Learned estimates of DFT results (not simulated directly)

ML-DFT-r2SCAN run on Nb5Si3/InP(110) interface finished: interface energy = 0.96 J/m²
ML-DFT-r2SCAN run on NbNi3/diamond(100) interface finished: interface energy = 3.74 J/m²